Values estimated by a neural network (not simulated directly):

1. RuIrTaSe<sub>6</sub> (Pmn2<sub>1</sub>, no. 31), point defect F<sub>Se</sub>: ML-HSE06 (remark: further charges may be stable) E(+1/0) - E<sub>VBM</sub> 0.63 eV
2. LaMg<sub>2</sub>NbN<sub>4</sub> (Pmn2<sub>1</sub>, no. 31), point defect Co<sub>Mg</sub>: ML-HSE06 (remark: further charges may be stable) E(+1/0) - E<sub>VBM</sub> 0.98 eV
3. CsAlCr<sub>2</sub>O<sub>8</sub> (C2/m, no. 12), point defect F<sub>O</sub>: ML-HSE06 (remark: further charges may be stable) E(+1/0) - E<sub>VBM</sub> 1.93 eV
4. ZrOS (P213), interstitial Zr: ML-HSE06 (remark: further charges may be stable) E(+1/0) - E<sub>VBM</sub> 2.97 eV
5. Sc<sub>2</sub>UO<sub>6</sub> (P4<sub>2</sub>/mnm, no. 136), point defect U<sub>Sc</sub>: ML-r2SCAN with HSE06 band edges (remark: further charges may be stable) E(+1/0) - E<sub>VBM</sub> 2.83 eV
6. Mg<sub>6</sub>TiO<sub>8</sub> (Fm-3m, no. 225), point defect Al<sub>Mg</sub>: ML-r2SCAN with HSE06 band edges (remark: further charges may be stable) E(+1/0) - E<sub>VBM</sub> 4.64 eV
7. ZnZr<sub>2</sub>WO<sub>8</sub> (I-42m, no. 121), point defect Cl<sub>O</sub>: ML-HSE06 (remark: further charges may be stable) E(+1/0) - E<sub>VBM</sub> 3.70 eV
8. NaY(SeO<sub>4</sub>)<sub>2</sub> (P-1, no. 2), point defect V<sub>O</sub>: ML-DD-RSH-CAM (remark: further charges may be stable) E(+1/0) - E<sub>VBM</sub> 3.03 eV
9. zinc antimonite (ZnSb<sub>2</sub>O<sub>4</sub>) (P4<sub>2</sub>/mbc, no. 135), point defect W<sub>Sb</sub>: ML-r2SCAN with HSE06 band edges (remark: further charges may be stable) E(+1/0) - E<sub>VBM</sub> 2.42 eV
10. MgCa<sub>7</sub>O<sub>8</sub> (P3m1, no. 156), point defect Y<sub>Ca</sub>: ML-HSE06 (remark: further charges may be stable) E(+1/0) - E<sub>VBM</sub> 5.22 eV
11. AgGaAlP<sub>5</sub> (I-4, no. 82), point defect Ga<sub>Al</sub>: ML-HSE06 (remark: further charges may be stable) E(+1/0) - E<sub>VBM</sub> 0.01 eV
12. γ-manganese(II) selenide, point defect Ru<sub>Mn</sub>: ML-HSE06 (remark: further charges may be stable) E(+1/0) - E<sub>VBM</sub> 0.73 eV
13. Zn3CdS4 (I-42m), interstitial S: ML-HSE06 (remark: further charges may be stable) E(+1/0) - E<sub>VBM</sub> 0.56 eV
14. Ba3P2 (Ia-3), P vacancy: ML-r2SCAN with HSE06 band edges (remark: further charges may be stable) E(+1/0) - E<sub>VBM</sub> 1.56 eV
15. BaWON<sub>2</sub> (P1, no. 1), point defect H<sub>i</sub>: ML-r2SCAN with HSE06 band edges (remark: further charges may be stable) E(+1/0) - E<sub>VBM</sub> 1.48 eV
16. IrSbTe (P2<sub>1</sub>3, no. 198), point defect H<sub>i</sub>: ML-DD-RSH-CAM (remark: further charges may be stable) E(+1/0) - E<sub>VBM</sub> 1.13 eV
17. Ba<sub>2</sub>OSe (P3<sub>1</sub>21, no. 152), point defect N<sub>Se</sub>: ML-DD-RSH-CAM (remark: further charges may be stable) E(+1/0) - E<sub>VBM</sub> 1.81 eV
18. GaN (P63mc), interstitial Ga: ML-HSE06 (remark: further charges may be stable) E(+1/0) - E<sub>VBM</sub> 3.20 eV
19. AgCuGa<sub>2</sub>O<sub>4</sub> (P-6m2, no. 187), point defect Mg<sub>Cu</sub>: ML-HSE06 (remark: further charges may be stable) E(+1/0) - E<sub>VBM</sub> 1.60 eV
20. BiInTeS2 (P21/m), Sn on In's site: ML-r2SCAN+rVV10 with HSE06 band edges (remark: further charges may be stable) E(+1/0) - E<sub>VBM</sub> 1.17 eV
21. CdO (Fm-3m), Sm on Cd's site: ML-HSE06 (remark: further charges may be stable; 4f levels left out) E(+1/0) - E<sub>VBM</sub> 0.92 eV
22. KAlO2 (P63/mmc), Sr on K's site: ML-r2SCAN with HSE06 band edges (remark: further charges may be stable) E(+1/0) - E<sub>VBM</sub> 5.64 eV
23. zinc(II) selenide (ZnSe) (P6<sub>3</sub>mc, no. 186), point defect Se<sub>i</sub>: ML-r2SCAN with HSE06 band edges (remark: further charges may be stable) E(+1/0) - E<sub>VBM</sub> 0.44 eV
24. ScPSe<sub>3</sub>S (P-1, no. 2), point defect V<sub>Se</sub>: ML-HSE06 (remark: further charges may be stable) E(+1/0) - E<sub>VBM</sub> 0.54 eV